1. Zn2MgSe3 in Cc, (010) surface: ML-r2SCAN+rVV10 surface energy 0.57 J/m2
2. HgZnSiS4 in I-4, (103) slab: ML-r2SCAN+rVV10 surface energy 0.60 J/m2
3. Ba6SrBi3F8 in P4mm, (105) slab: ML-r2SCAN+rVV10 surface energy 0.58 J/m2
4. ZnBiFeTiO6 in R3, (11-23) slab: ML-r2SCAN+U surface energy 1.07 J/m2